Surrogate-model predictions for materials that may not exist (not calculations).

When a-Sb0.65Se0.19S0.12Te0.04 is calculated with ML-r2SCAN+rVV10 (remark: a learned potential made the glass), the mean coordination is 2.8.

We ran ML-r2SCAN shifted to the HSE06 gap on titanite (calcium titanosilicate) (space group C2/c) and found that its direct absorption at 589 nm is 0.0 per μm.

We ran ML-r2SCAN + spin-orbit coupling on triclinic CsSb2(PO4)(MoO4)2 (space group P-1) and found that its conduction spin splitting is 0.0 meV.

We ran ML-r²SCAN on trigonal SrCa2Rh6 (space group P-3m1) and found that its reflectance (550 nm) is 62.8 %.